Machine-learning estimates, not calculations

Within estimated r2SCAN+rVV10, a film of cubic FeSi(100) on rock-salt LiI(100) is found to have a W$_{sep}$ of 0.94 J/m^2. Within estimated r2SCAN+rVV10, a film of orthorhombic HfSi(210) on monoclinic Ni$_3$Sn$_4$(100) is found to have a W$_{sep}$ of 2.86 J/m^2.